Machine-learning estimates, not calculations

Au (110) [Fm-3m] on top of CaAgAs (10-10) [P-62m]; estimated r2SCAN+rVV10 (remark: this method failed a lab check: work of separation); work of separation 2 J/m²